Estimated by a model fitted to DFT

According to ML-predicted r2SCAN+rVV10, LaPb3(111) on top of Ba2BiSbO6(0001) (remark: this method failed a lab check: work of separation) has a work of separation (WoS) of 1.13 J/m².

At the ML-predicted r2SCAN+rVV10 level, Cu(001)/O-ended delafossite-type PtCoO2(01−11) (remark: this method has passed no lab check, and failed one on pairs that react) shows an interfacial cleavage energy of 2.25 J/m².

According to ML-predicted r2SCAN+rVV10, CuScO2(11-20) on top of cubic ZnS(110) has a work of separation (WoS) of 0.9 J/m².

At the ML-predicted r2SCAN+rVV10 level, Rh(110) on top of Zr5Te4(100) shows a work of separation (WoS) of 3.48 J/m².

At the ML-predicted r2SCAN+rVV10 level, PtSn2(110) on top of PdCoO2(01-12) shows a work of separation (WoS) of 1.44 J/m².

According to ML-predicted r2SCAN+rVV10, RuAl(111) on top of Pd2Si(10-10) has a work of separation (WoS) of 4.18 J/m².

According to ML-predicted r2SCAN+rVV10, Fm-3m YSe(100) on Fd-3m NdPt2(100) has a work of separation (WoS) of 2.15 J/m².

At the ML-predicted r2SCAN+rVV10 level, I-42d AgInS2(101) on R-3m NaYS2(0001) shows a work of separation (WoS) of 0.43 J/m².